Estimated by a model fitted to DFT

estimated HSE gives interstitial Pd (Pd_i) diffusion in zinc-blende boron nitride (2+ charge state) a migration barrier of 2.15 eV.

ML-estimated HSE predicts that a nearest-neighbor As_N–Se_N pair in gallium nitride (GaN) has a binding energy E_b (neutral pair from neutral constituents, energy released on pairing) of 0 eV.

ML-estimated HSE predicts that a nearest-neighbor Na_In–Sn_In pair in c-indium oxide (remark: shallow levels aren't counted) has an E(+/0) - E_VBM of 0.5 eV.

ML-estimated HSE predicts that a nearest-neighbor Mn_Hf–Si_Hf pair in monoclinic hafnium oxide in P21/c (remark: shallow levels aren't counted) has an E(3-/4-) - E_VBM of 5.46 eV.

ML-estimated HSE gives a nearest-neighbor F_O–Zr_Al pair in rhombohedral lanthanum aluminate in R-3c a binding energy E_b (F_O[+] + Zr_Al[+] → (F_O–Zr_Al)[2+], energy released on pairing) of -0.14 eV.

ML-predicted HSE predicts that a nearest-neighbor Sn_Al–O_i pair in aluminum nitride (AlN) (remark: shallow levels aren't counted) has an E(-/3-) - E_VBM of 5.3 eV.

estimated HSE gives C migration by the vacancy mechanism in ZrSiO4 in I41/amd (zircon-type, on O's site, paired with a vacancy of O, charge 0) a migration barrier of 2.26 eV.

surrogate HSE predicts that a nearest-neighbor Li_Ga–F_i pair in monoclinic gallium oxide has a binding energy E_b (neutral pair from neutral constituents, energy released on pairing) of 1.58 eV.

ML-estimated HSE gives a nearest-neighbor Si_Zr–C_i pair in monoclinic zirconia (remark: shallow levels aren't counted) an E(0/2-) - E_VBM of 3.75 eV.

estimated HSE predicts that interstitial vanadium diffusion in zinc oxide (ZnO) (5+ charge state) has a migration barrier of 1.54 eV.

estimated HSE predicts that a nearest-neighbor Zn_Ge–V_O pair in α-quartz germanium dioxide (remark: shallow levels aren't counted) has an E(2+/+) - E_VBM of 0.77 eV.

ML-predicted r²SCAN predicts that Fe migration by the interstitial mechanism in MgO in Fm-3m (rock-salt, charge +1) has a migration barrier of 0.25 eV.

estimated HSE predicts that Ca on In's site next to Si on Zn's site in InGaZnO4 in P2/m (an ordered alloy) has a binding energy E_b (Ca_In[-] + Si_Zn[2+] → (Ca_In–Si_Zn)[+], energy released on pairing) of 0.73 eV.

ML-HSE gives a nearest-neighbor As_i–Li_i pair in gallium arsenide (GaAs) (remark: shallow levels aren't counted) an E(2+/+) - E_VBM of 0.4 eV.

surrogate HSE gives interstitial Y (Y_i) diffusion in zinc telluride (ZnTe) (3+ charge state) a migration barrier of 1.34 eV.

ML-estimated HSE gives vanadium migration by the interstitial mechanism in SiGe in F-43m (ordered zinc-blende, charge +2) a migration barrier of 1.49 eV.